Surrogate-model predictions (not calculations):

We ran ML-r²SCAN+rVV10 on a Cu(110) contact to 1L TiS3 and found that its unrelaxed work of adhesion is 1.51 J/m².